Rough figures, taken from calculations and perturbed at random

At the approximate DFT-HSE06 level, As on Si's site next to Ti on Si's site in 4H-SiC (P63mc) shows a (+/0) charge transition level above the VBM of 2.21 eV.

At the approximate DFT-HSE06 level, the La-W pair (La(Hf)–W(Hf)) in monoclinic HfO2 (P2_1/c, monoclinic) shows a binding energy of the complex for (La(Hf)-W(Hf)) (q = +1) formed from La(Hf) (q = -1) + W(Hf) (q = +2) (energy released on pairing) of 0.55 eV.

According to approximate DFT-HSE06, the Ge-Zn pair (Ge(Si)–Zn(Si)) in c-Si has a (0/-) charge transition level above the VBM of 0.09 eV.

According to approximate DFT-HSE06, the B-vacancy pair (B(Al)–V(Al)) in wurtzite AlN (P6_3mc, hexagonal) (remark: B_Al–v_Al(+3) can rearrange into a lower defect; the host may rearrange around B_Al–v_Al(+3); B_Al–v_Al can rearrange into a lower defect; v_Al can rearrange into a lower defect) has a binding energy of the complex for Fermi energy at the valence band edge (energy released on pairing) of 0.42 eV.

At the approximate DFT-HSE06 level, the C-Li pair (C(O)–Li(Ga)) in monoclinic Ga2O3 shows a binding energy of the complex for (C(O)-Li(Ga)) (q = +2) formed from C(O) (q = +4) + Li(Ga) (q = -2) (energy released on pairing) of 4.97 eV.

At the approximate DFT-r2SCAN level, Zr migration by the interstitial mechanism in In2O3 (Ia-3) (bixbyite, charge +4) (remark: In r2SCAN a form with the displaced host atom further from the guest, or the host further rearranged, lies up to 0.8 eV below the lowest compact form; The lowest form's or the saddle's largest moves, in the smaller cell and then in HSE06, add up to over 0.8 Å, so HSE06's value is less sure) shows a 3D migration barrier of 1.75 eV.